ML estimates.

Calculations on H(i) in B6AsSb5 (P3m1) with an ML model of the study of a defect (r²SCAN, against HSE06's band edges) (remark: further charges may be stable) yield a mid-gap defect formation energy in the most favourable chemical-potential limit of 2.18 eV.
Calculations on Ga6VTi5 (Immm) with ML-r2SCAN yield a bulk modulus B0 of 124 GPa.
Calculations on a single Fe ↔ V site swap in FeV2C (P6_3/mmc) (charge: 0) with ML-r2SCAN yield a formation energy of a pair of neighbouring anti-site defects of 1.18 eV.
Calculations on Cu2Pa4S (C2/m) with ML-r2SCAN yield a formation enthalpy of -0.40 eV per atom.
Calculations on V(N)^{0} in CeMg5N6 (C2/m) (N-rich chemical potentials) with ML-r²SCAN+rVV10 yield an E_f of -0.38 eV.
With ML-r2SCAN, we obtain for dilute-limit Sb incorporation in Au (Fm-3m) a heat of solution with respect to the pure elemental solute of 0.60 eV.
With ML-r2SCAN, we obtain for boron in hexagonal close-packed cobalt at 700 K a Gibbs free energy of grain boundary segregation of -1.29 eV.
With ML-HSE06, we obtain for CaBa2As2 (Cmcm) an estimated band gap Eg of 1.34 eV.
Calculations on a single Br ↔ Se site swap in K2SeBr6 (P4/mnc) (charge: 0) with ML-r²SCAN+rVV10 yield a formation energy of a pair of neighbouring anti-site defects of 2.22 eV.
With ML-r²SCAN+rVV10, we obtain for ZrO2–HfO2–SiO2–Sc2O3 glass (70.8 mol% ZrO2, 15.6 mol% HfO2, 9.4 mol% SiO2, 4.2 mol% Sc2O3) (remark: a learned potential made the glass) a ρ of 5.75 g cm⁻³.
With ML-r²SCAN with HSE06 band edges, we obtain for P on O's site in Sr6ZrO8 (Fm-3m) (in the growth that favours it most) (remark: further charges may be stable) a formation energy for EF in the middle of the band gap of 2.66 eV.
With ML-r²SCAN+rVV10, we obtain for Pb(001) on ilmenite-type ZnTiO3(0001) (remark: this method failed a lab check) a W_sep of 0.61 J/m^2.
With ML-r2SCAN, we obtain for Ba2PdPtS4 (P42/m) (at 300 K) a lattice thermal conductivity κ_pure of isotopically pure material of 1.84 W/m-K.
With ML-r2SCAN, we obtain for the NbPd3–AlGaSb2(110) interface an areal energy density of the interface of 0.02 J/m^2.
With ML-HSE06 with spin–orbit coupling, we obtain for the junction between In0.4375Ga0.5625As and In0.875Al0.125P, pseudomorphic on GaAs(001) (remark: this method failed a lab check) a band offset VBM(In0.4375Ga0.5625As) − VBM(In0.875Al0.125P) of 0.57 eV.
With ML-r²SCAN with HSE06 band edges, we obtain for Li on Sr's site in Sr6CaHf(BO3)6 (R-3) (remark: further charges may be stable) a charge-state transition level (0/-) referenced to the VBM of 1.70 eV.
Calculations on Cl(O) in Ga2ZnO4 (Imma) with ML-r²SCAN with HSE06 band edges (remark: further charges may be stable) yield a charge-state transition level (+/0) referenced to the VBM of 3.35 eV.
With ML-r2SCAN, we obtain for Mg7Ce4Ge6 (C2/m) a G of 46.1 GPa.
Calculations on Pt3La13Sc6Si7 (Ima2) with ML-r2SCAN yield a G of 28.8 GPa.
Calculations on ZnSc4Mg6Se8S5 (Cc) with ML-r2SCAN yield a r2SCAN electronic dielectric constant of 6.03.
With ML-r²SCAN+rVV10 with HSE06 band edges, we obtain for the cubic CaF2(110)/tetragonal Ca4Sb2O(001) interface a band offset VBM(CaF2) − VBM(Ca4Sb2O) of -6.69 eV.
With ML-r2SCAN, we obtain for BeGeP2 (P-4m2) (remark: without LO-TO splitting) an ω_max(Γ) of 603 cm-1.
Calculations on the LuB2–GaN(000-1) interface with ML-r²SCAN with HSE06 band edges (remark: this method failed a lab check) yield an n-type barrier height of -0.40 eV.
With ML-HSE06, we obtain for Ti4ScSe2S6 (P2_1/m) an estimated band gap Eg of 0.20 eV.